Estimates, from a fitted model

Table. ML-estimated E_g [eV].
KZn₀.₁Mn₀.₉Sb: 0.77
Ga₅C₃N: 1.6
Cu₀.₅GePb₁.₇₅S₃.₃Se₀.₇: 1.4
CsSn₀.₆₉Mn₀.₃₁Cl₃: 2.9
Cs₁.₉₅K₀.₀₅PbAu₂Se₄: 1.8
KCrGe₃Se₈: 1.6
Na0.5GePb1.7325Ba0.0175S4: 2.1
Sr₂₀Mo₁₂Cl₄O₆₃: 3.7
H₀.₅I₁.₅Sr: 4.7
NbNS: 1.4
CoI₃: 1.8
Sm2PdZnO5: 2.2
RbAlTe2: 2.6
RbBiTe₂: 0.58
Ag2Hf6O13: 4.0
Si₀.₉Ge₀.₁C: 2.9